Estimates for ideal, clean interfaces

ThRh3(110)/NaCl(100) was studied in surrogate r2SCAN+rVV10 (remark: this method failed a lab check: work of separation), where its work of separation equals 0.82 J/m².
ZrRu(100)/PtS(001) was studied in surrogate r2SCAN+rVV10 (remark: this method failed a lab check: work of separation), where its work of separation equals 4.05 J/m².
R-3m RbLaSe2(0001) on Pnma GaO2H(100) was studied in surrogate r2SCAN+rVV10, where its work of separation equals 0.23 J/m².
Within surrogate r2SCAN+rVV10, CuSbS2(001)/ZrGeTe4(010) is found to have a work of separation of 0.24 J/m².
RbHoSe2(10-14)/RbTbSe2(10-14) was studied in surrogate r2SCAN+rVV10, where its work of separation equals 0.89 J/m².
Within surrogate r2SCAN+rVV10, I4/mmm MoSi2(110) on F-43m ZnS(111)A (remark: this method failed a lab check: work of separation) is found to have a work of separation of 1.13 J/m².
Within surrogate r2SCAN+rVV10, Pb(111)/FeAl3Si2(001) is found to have a work of separation of 1.69 J/m².
P4/mbm Hf3Si2(100) on Fd-3m Ge(100) was studied in surrogate r2SCAN+rVV10 (remark: this method failed a lab check: work of separation), where its work of separation equals 2.81 J/m².